Ba2Al2SeF9 [Fdd2]
functional: ML-HSE
optical permittivity ε_opt: 2.49

Ca2IrCu3 [R-3m]
functional: ML-r²SCAN
plasma frequency ωp: 3.88 eV

In2TeSe4 [I4/m], F atom occupying a Se lattice site
functional: an ML model of the study of a defect (r2SCAN+rVV10, against HSE06's band edges, with one trapped carrier's self-interaction removed)
remark: further charges may be stable
formation energy of the defect with the Fermi level at mid-gap, under growth conditions that favour it: 1.23 eV

LiSr2ScSi2 [P-4m2], (001) surface
functional: ML-r²SCAN
ionization potential: 2.23 eV

SrW2O7 [P4/mmm], Hf atom occupying a W lattice site
functional: ML-HSE
remark: further charges may be stable
(1+/0) CTL above the VBM: 0.60 eV

AlAs1−xSbx (x = 0.5625)/GaSb heterojunction, pseudomorphic on GaAs0.3125Sb0.6875(001)
functional: ML-HSE06 + SOC
remark: this method failed a lab check
conduction band discontinuity ΔEc (positive if higher in GaSb): -0.02 eV

S21Se28Si51 glass
functional: ML-r²SCAN
remark: a learned potential made the glass
dielectric constant κ (static): 7.7

Mg9ZnNi49Pd5 [C2/m]
functional: ML-r²SCAN
modulus of rigidity: 81 GPa